Neural-network predictions for real and hypothetical materials (not calculations).

[ML-r2SCAN+rVV10] amorphous Si48Zn35Y17 oxide (remark: a learned potential made the glass): density = 3.81 g/cc
[ML-r2SCAN+rVV10] amorphous Ge17Te67Se16 (remark: a learned potential made the glass): density = 5.26 g/cc